* NaO2 [Immm]: ML-DFT (r2SCAN) permittivity at 633 nm (ε2) 0.6
* Ca3Pd8Sc [R3m]: ML-DFT (r2SCAN) permittivity at 633 nm (ε2) 17.9